# Neural-network predictions for real and hypothetical materials (not simulated directly)

crystal & symmetry & method & bulk modulus [GPa] \\
\hline
lithium titanium chloride (Li$_{11}$Ti$_{24}$Cl$_{36}$) & Pmmm, no. 47 & ML-DFT (PBEsol) & 33 \\
YTh3As4 & Pm-3m & ML-r2SCAN meta-GGA & 101 \\